# Surrogate-model predictions for materials that may not exist

crystal & method & remark & electron barrier [eV] \\
\hline
Cu(111) on top of Cu2ZnGeS4(001) & ML-r²SCAN+rVV10 with HSE06 band edges & this method failed a lab check & 0.63 \\
Fm-3m Co2FeAl(111) on P42/nmc ZrO2(001) & ML-r²SCAN+rVV10 with HSE06 band edges & this method failed a lab check & 1.23 \\
Hf3AlN(001) on top of BaS(100) & ML-r²SCAN+rVV10 with HSE06 band edges & this method failed a lab check & 0.11 \\
Sb2Te(0001) on top of HgF2(110) & ML-r²SCAN+rVV10 with HSE06 band edges & this method failed a lab check & 0.04 \\